Wherever a method is named below, the value is a machine-learned estimate of what it would give, not a calculation or measurement. Some random noise has been added.

When In(101) on TaN(110) (rock salt structure) with 1.4e15 atoms/cm² of Cl where the two meet (remark: this method has passed no lab check, and failed one on pairs that react) is treated with ML-predicted r2SCAN+rVV10, the relaxed separation energy per unit area is 2.31 J/m2.
The ML-predicted r2SCAN value of the film-substrate work of separation (including relaxation, with the impurity remaining on the surface where it is more stable) for Ag(111)/Ta3N5(110) (pseudobrookite structure) with Cr at 6.2 atoms per nm² between film and substrate (remark: not checked against measurements) is 1.55 J/m².
Applied to the Hf interstitial held at a cluster of four C substituted next to a vacancy in silicon (remark: all defects neutral), ML-predicted HSE06 gives the interstitial trapping energy as 5.77 eV.
System: a layer of V(110) on a substrate of rock salt-type NaF(001) with 4.8e14 atoms/cm² of Si sandwiched between them (remark: this method failed a lab check: a work of adhesion's change between two substrates); functional: ML-predicted r2SCAN+rVV10; relaxed separation energy per unit area: 0.38 J/m².
